Estimated by a model fitted to DFT

1. R-3m Y2C(0001) on P-3m1 PtSe2(0001): ML-estimated r2SCAN+rVV10 work of interfacial separation 2.8 J/m^2
2. Pm-3m TiTc(100) on Fm-3m DyH2(111): ML-estimated r2SCAN+rVV10 work of interfacial separation 2.7 J/m^2
3. TlBiS2(01-12) with a Ti2GaN(0001) overlayer: ML-estimated r2SCAN+rVV10 (remark: this method failed a lab check: work of separation) work of interfacial separation 2.8 J/m^2
4. TiSe2(0001) with a Fe3Si(111) overlayer: ML-estimated r2SCAN+rVV10 work of interfacial separation 1.6 J/m^2
5. Pnma PdGe(111) on Fm-3m DyH2(111): ML-estimated r2SCAN+rVV10 work of interfacial separation 2.1 J/m^2
6. BAs(111)B with a NiAl(111) overlayer: ML-estimated r2SCAN+rVV10 (remark: this method failed a lab check: work of separation) work of interfacial separation 3.2 J/m^2
7. Cu(001) coating on ruthenium diboride-structured OsB2(110): ML-estimated r2SCAN+rVV10 (remark: this method has passed no lab check, and failed one on pairs that react) work of separation (WoS) 3.5 J/m^2
8. PrOCl(001) with a Hf2Si(001) overlayer: ML-estimated r2SCAN+rVV10 (remark: this method failed a lab check: work of separation) work of interfacial separation 0.9 J/m^2
9. rhombohedral CuAlO2(11-20) with a MoSe2(0001) overlayer: ML-estimated r2SCAN+rVV10 work of interfacial separation 0.5 J/m^2
10. FeB(001) with a CoGe2(110) overlayer: ML-estimated r2SCAN+rVV10 work of interfacial separation 3.7 J/m^2
11. CuAl(001) with a TiN(100) overlayer: ML-estimated r2SCAN+rVV10 work of interfacial separation 1.6 J/m^2
12. RbTmS2(10-14) with a tetragonal PbTiO3(210) overlayer: ML-estimated r2SCAN+rVV10 work of interfacial separation 1.3 J/m^2
13. Ca(111) coating on rhombohedral trifluoride-structured AlF3(01−12): ML-estimated r2SCAN+rVV10 (remark: this method failed a lab check: a work of adhesion's change between two substrates) work of separation (WoS) 1.1 J/m^2
14. Cd(0001) coating on tugarinovite-structured MoO2(−101): ML-estimated r2SCAN+rVV10 (remark: this method has passed no lab check, and failed one on pairs that react) work of separation (WoS) 0.6 J/m^2
15. MgCN2(01-12) with a Ti(10-10) overlayer: ML-estimated r2SCAN+rVV10 (remark: this method failed a lab check: work of separation) work of interfacial separation 1.4 J/m^2
16. Co(0001) coating on V-terminated aluminium diboride-structured VB2(0001): ML-estimated r2SCAN+rVV10 (remark: this method has passed no lab check, and failed one on pairs that react) work of separation (WoS) 5.3 J/m^2